Estimates, from a fitted model

Table. ML-estimated thermal conductivity [W/(m K)].
Ga5Yb3O12 garnet | 5.9
Rb3Al2Br9 | 0.470
Dy3Bi5O12 | 1.52
antimony pentafluoride | 2.57
Sr5SiGe2Ir6O19 | 2.08
LiFe(CO3)2 | 5.9
NaSmAs4O12 (C2/c, No. 15) | 2.85
PrZrSb | 8.5
La0.26Ce0.74Co2P2 | 4.96
Cs3Be2EuSb3 | 1.28
MnZrPd3 | 18.1
LiLaSe2 | 1.71
PdNiSb | 24.6
Rb0.08K0.92Fe2S3 (Cmcm, No. 63) | 3.09
Ag0.7424Tl0.1856Na2.07YCl6 | 0.54
LaPdSb | 1.75
MnCr2Se4 | 2.90
CdSi2O5 (P-1, No. 2) | 3.93
PdFeSb | 11.0
Gd3V9In2O30 | 2.80
Cs6H3CuBr3O4 | 0.78
Zr0.8Ti0.2CoSb | 11.6
NaDy0.96Er0.04Te2 | 1.48
KZnO (P4/nmm, No. 129) | 3.00
MgBiTeO | 3.86
AgBSe2 | 1.03
Rb7Pt2Cl15 | 0.61
PrRh4P12 | 6.6
Sb2Tl4Se11 | 0.57
Cu3NbS3.86Se0.14 | 3.64
Y0.8Sc0.2N0.94 | 7.5
RbLu(TeO4)2 | 2.75